Calculated results with some random noise added

* diamond cubic Si, F-Pt pair (Fᵢ–Pt(Si)): approximate hybrid DFT (HSE06) (remark: at or just beyond a band edge in HSE06) transition level above valence band (-1/-2) 1.29 eV
* hexagonal La₂O₃, vacancy-Zr pair (VO–ZrLa): approximate hybrid DFT (HSE06) transition level above valence band (+2/+1) 3.75 eV
* diamond (C), Ge-B pair (GeC–BC): approximate hybrid DFT (HSE06) transition level above valence band (+1/0) 0.1 eV
* monoclinic ZrO₂, Ge-F pair (GeZr–FO): approximate hybrid DFT (HSE06) transition level above valence band (+1/-1) 3.65 eV
* 4H-SiC in P63mc, vacancy of C next to a vacancy of Si: approximate hybrid DFT (HSE06) transition level above valence band (0/-1) 1.47 eV
* 2H-MoS₂ in P6₃/mmc, Ti-O pair (TiMo–OS): approximate hybrid DFT (HSE06) transition level above valence band (0/-1) 0.65 eV
* monoclinic HfO2 in P21/c, Ta on Hf's site next to Y on Hf's site: approximate hybrid DFT (HSE06) transition level above valence band (+1/0) 0.16 eV
* bixbyite In₂O₃, F-C pair (Fᵢ–C(O)): approximate hybrid DFT (HSE06) (remark: C_O–F_i(+3) can rearrange into a lower defect; C_O–F_i(+3) may not be converged; C_O–F_i(+2) can rearrange into a lower defect) transition level above valence band (+3/+2) 2.31 eV
* wurtzite AlN in P6₃mc, N-O pair (Nᵢ–O(N)): approximate hybrid DFT (HSE06) (remark: the host may rearrange around O_N–N_i(+1)) transition level above valence band (+1/0) 2.24 eV